Estimated by a model fitted to DFT

surrogate hybrid DFT (HSE06) predicts that P on C's site next to Zn on C's site in 4H-SiC (P63mc) has a binding energy (positive if bound) for P(C)¹⁺ + Zn(C)²⁻ ⇌ (P(C)-Zn(C))¹⁻ of 0.73 eV.
ML-hybrid DFT (HSE06) gives diffusion of hafnium-site beryllium via hafnium vacancies in monoclinic HfO2 (P21/c, No. 14) (6- charge state) a migration barrier of 1.86 eV.
surrogate hybrid DFT (HSE06) predicts that Zr on Al's site next to interstitial Be in α-Al2O3 (R-3c) (remark: shallow levels aren't counted) has an Ec − ε(0/1-) of 0.84 eV.